Estimates, from a fitted model

Columns: ML-estimated energy of formation [eV/at.]; ML-estimated Young's modulus [GPa]; ML-estimated linear thermal expansion coefficient [10⁻⁶/K]; ML-estimated heat conductivity [W/(m K)]; ML-estimated bulk modulus [GPa]
Co11C19 is 0.29, 314, 7.8, 31, 249
HfAu2 is -0.60, 134, 11, 11, 167
Mn2Zn17 is -0.08, 111, 23, 30, 87
Ta6Sn5 is -0.14, 193, 8, 6.8, 146
P6/mmm LaCo4In is -0.17, 104, 13, 11, 107
K2Co3SbO8 is -1.59, 94, 14, 3.4, 82
Zn1.82Ni0.1Ti1.04O4 is -2.45, 175, 11, 2.4, 169
Ge2Te is -0.07, 49.5, 15, 3.9, 36.0
ZrGaNi is -0.70, 205, 11, 12, 149
Ta2PdO6 is -2.54, 212, 4.2, 7.0, 211
Pt2O is -0.12, 117, 4.9, 32, 223
YbTm3S6 is -2.33, 92, 9, 1.8, 77
Sb2Ga is -0.14, 74, 10, 4.4, 48.1
Al3Co is -0.40, 189, 12, 9, 121
Ce2N3O is -2.05, 206, 10, 8, 175
Rb2TeF6 is -2.57, 25.4, 35, 0.8, 19.2